Estimates, from a fitted model

Columns: ML-estimated formation enthalpy [eV/atom]; ML-estimated bulk modulus [GPa]; ML-estimated thermal conductivity k [W/(m K)]
CsLiMoSe4 (space group Cc): -0.89 13.6 1.01
Mo2.32Pt1.68: -0.26 291 16.0
scandium monoxide: -3.18 173 36.9
Na3MoN3: -0.47 49.5 4.07
Br3Co: -0.59 14.9 1.28
ZnGe2: 0.02 65 24.0
V11Mo: -0.04 174 22.0
Ni3Ge2: -0.32 166 14.3
ScH3: -0.52 89 12.3
Y2Sn: -0.73 63 3.77
calcium triphosphide: -0.70 53 3.48
KY(CrO4)2 (space group Pbcn): -2.32 49.2 2.81
YCoAl3: -0.56 98 12.7
Sr3Sc6Cr4Cu2O20: -3.03 160 3.09
SiGeO3: -2.38 29.0 8.5
K9Te3H2N3O10: -1.30 26.1 0.92